Surrogate-model predictions

Crystal & Functional & Remark & W$_{sep}$ [J/m^2] \\
\hline
film of LuRh$_2$(100) [Fd$\bar{3}$m] on Li$_3$P(0001) [P6$_3$/mmc] & ML-predicted r²SCAN+rVV10 & this method failed a lab check: work of separation & 2.05 \\
film of VIr$_3$(100) [Pm$\bar{3}$m] on LaCuOS(102) [P4/nmm] & ML-predicted r²SCAN+rVV10 & this method failed a lab check: work of separation & 2.69 \\
film of SiTe$_2$(0001) [P$\bar{3}$m1] on Y$_4$C$_5$(110) [Pbam] & ML-predicted r²SCAN+rVV10 & - & 1.57 \\
Zr(0001) on YPO4(100) (zircon structure) & ML-predicted r²SCAN+rVV10 & this method failed a lab check: a work of adhesion's change between two substrates & 1.46 \\
film of PtSn$_2$(111) [Fm$\bar{3}$m] on CaZn$_2$As$_2$(0001) [P$\bar{3}$m1] & ML-predicted r²SCAN+rVV10 & this method failed a lab check: work of separation & 0.88 \\
film of Rh(111) [Fm$\bar{3}$m] on YAg(110) [Pm$\bar{3}$m] & ML-predicted r²SCAN+rVV10 & - & 3.9 \\
Nb(110) on ZrN(110) (rock salt structure) & ML-predicted r²SCAN+rVV10 & this method has passed no lab check, and failed one on pairs that react & 3.83 \\
film of Ag$_2$ZnSiS$_4$(010) [Pc] on ZnSb(010) [Pbca] & ML-predicted r²SCAN+rVV10 & - & 0.47 \\
film of TiN(100) [Fm$\bar{3}$m] on Zr$_3$Si(100) [P4$_2$/n] & ML-predicted r²SCAN+rVV10 & - & 2.45 \\
Pnma NiGe(001) on Fm-3m Th(100) & ML-predicted r²SCAN+rVV10 & - & 3.33 \\
film of Zr$_3$O(10$\bar{1}$1) [R$\bar{3}$c] on MnPt(001) [P4/mmm] & ML-predicted r²SCAN+rVV10 & - & 3.55 \\
La(001) on a KTaO$_3$(110) substrate & ML-predicted r²SCAN+rVV10 & this method failed a lab check: a work of adhesion's change between two substrates & 1.74 \\
film of Y$_2$C(0001) [R$\bar{3}$m] on LiCl(100) [Fm$\bar{3}$m] & ML-predicted r²SCAN+rVV10 & this method failed a lab check: work of separation & 0.3 \\
film of Pa(101) [I4/mmm] on RbDyS$_2$(0001) [R$\bar{3}$m] & ML-predicted r²SCAN+rVV10 & this method failed a lab check: work of separation & 0.52 \\
film of Ir$_4$Si$_5$(001) [P2$_1$/m] on SrH$_2$(100) [Pnma] & ML-predicted r²SCAN+rVV10 & this method failed a lab check: work of separation & 2.03 \\
film of Cu(111) [Fm$\bar{3}$m] on TaNi$_2$(112) [I4/mmm] & ML-predicted r²SCAN+rVV10 & - & 3.47 \\